Estimates, from a fitted model

# ML-estimated band gap [electronvolts]; ML-estimated Debye temperature [K]; ML-estimated shear modulus G [GPa]
barium rhodium sulfide (BaRh<sub>2</sub>S<sub>4</sub>): 1.1 268 30.5
V<sub>2</sub>GeS<sub>5</sub>: 0.62 358 38.6
Ag<sub>5</sub>PS<sub>4</sub>Br<sub>2</sub>: 2.5 153 9.9
As<sub>0.8</sub>Bi<sub>1.2</sub>O<sub>3</sub> (Fd-3m, no. 227): 3.0 230 23.2
rhodium aluminum oxide (Rh<sub>1.94</sub>Al<sub>0.06</sub>O<sub>3</sub>): 1.6 487 92
intermetallic NbSnIr<sub>0.75</sub>Ni<sub>0.25</sub> (F-43m, no. 216): 0.56 310 69
K<sub>2</sub>As<sub>8</sub>Se<sub>3</sub>: 1.6 176 10.4
Cs<sub>2</sub>SnI<sub>4.74</sub>Br<sub>1.26</sub>: 1.4 101 5.2
MgIr2O4: 2.2 372 60
Ba<sub>8.2</sub>Sr<sub>0.8</sub>Ge<sub>3</sub>N<sub>2</sub>: 0.33 162 14.3
AlAs<sub>0.23</sub>Sb<sub>0.77</sub>: 1.6 310 33.2
RbSiAg2O6: 2.1 274 21.4
BaRb<sub>2</sub>GeSe<sub>4</sub>: 2.7 162 11.0
potassium copper bromide (K<sub>2</sub>CuBr<sub>4</sub>): 1.7 140 6.2
Li2BaHf2SiSe8: 1.9 211 20.7
potassium indium tin sulfide (K<sub>3</sub>In<sub>3</sub>Sn<sub>7</sub>S<sub>20</sub>): 2.2 208 14.8
chromium iron zinc oxide (Cr<sub>1.88</sub>Fe<sub>0.12</sub>ZnO<sub>4</sub>): 2.8 576 78
CoIn<sub>2</sub>Se<sub>4</sub>: 1.3 194 17.3
strontium dysprosium silver sulfide (SrDyAgS<sub>3</sub>): 2.6 263 31.5
yttrium neodymium titanium oxide (Y<sub>0.96</sub>Nd<sub>0.04</sub>TiO<sub>3</sub>): 1.3 527 73
Si<sub>0.25</sub>Ga<sub>0.75</sub>C: 2.2 581 93
bismuth calcium selenide (Bi<sub>1.99</sub>Ca<sub>0.01</sub>Se<sub>3</sub>): 0.32 180 19.3
V<sub>2</sub>Tl<sub>3</sub>AsSe<sub>11</sub> (Cc, no. 9): 1.0 147 9.4
potassium tin arsenide (KSn<sub>2</sub>As<sub>3</sub>): 0.75 194 16.2